Crystal, Symmetry, Theory, Sunlight absorbed by an opaque piece [%]
VS5Mo4, Fdd2, ML-r2SCAN, 54.4
SrGa3, I4/mmm, ML-r2SCAN, 39.7